A fitted model's guesses (not simulated directly).

We ran ML-r2SCAN+rVV10 on the (1 1 0) NaY5S8 surface in I-4, #82 and found that its surface formation energy is 0.9 J/m2.
When the (1 1 0) ZrTi7O16 surface in P2, #3 is calculated with ML-r²SCAN, the surface formation energy is 1.1 J/m2.